| crystal | space group | case | theory | surface energy σ [J/m^2] |
|---|---|---|---|---|
| Al2SeF4 | R-3c | (01-18) surface | ML-r2SCAN+rVV10 | 0.74 |
| Ba4Cu3Ge4Au3 (001) | P-1 | - | ML-r2SCAN | 0.63 |